Surrogate-model predictions

Interstitial Cl next to Ga-site Na in gallium monoarsenide was studied in ML-predicted HSE06 hybrid DFT (remark: shallow levels aren't counted), where its transition level below conduction band (-1/-2) equals 0.02 eV.
Within surrogate HSE06 hybrid DFT, C-site F next to C-site F in 4H-carborundum (space group P63mc) (remark: shallow levels aren't counted) is found to have a transition level below conduction band (+2/0) of 0.99 eV.